A fitted model's guesses for possibly hypothetical materials (not simulated directly).

[ML-r²SCAN] triclinic Cl₉NaNb₃Tl (P-1, no. 2): mh* = 5 m_e
[ML-r²SCAN] rhombohedral BaC₄Mg₃O₁₂ (R32, no. 155): mh* = 7 m_e
[ML-r2SCAN+rVV10] triclinic As₃Ca₆CdSb₃Sr₂ (P-1, no. 2): mh* = 0.6 m_e
[ML-r2SCAN+rVV10] tetragonal Al₂As₄BeGe (P4₂/m, no. 84): mh* = 0.5 m_e
[ML-r²SCAN] orthorhombic CaHgO₆Ti₂ (Cmcm, no. 63): mh* = 1.9 m_e
[ML-r2SCAN+rVV10] Ba3MnTiS6 (R-3c): mh* = 3.1 m_e
[ML-r2SCAN+rVV10] tetragonal Ca₂NaOSb (P4/mmm, no. 123): mh* = 0.23 m_e
[ML-r2SCAN+rVV10] triclinic C₆H₁₂CoN₈O₈ (P-1, no. 2): mh* = 18 m_e
[ML-r2SCAN+rVV10] triclinic C₁₂H₁₄Cl₂N₂O₈ (P-1, no. 2): mh* = 10 m_e
[ML-r²SCAN] cubic Cs₃H₁₈ReSi₉ (Fm-3m, no. 225): mh* = 5 m_e
[ML-r²SCAN] triclinic LiNa₃O₁₂Pu₂U₂ (P-1, no. 2): mh* = 6 m_e
[ML-r²SCAN] monoclinic CsH₄LiZn (P2₁/m, no. 11): mh* = 1.7 m_e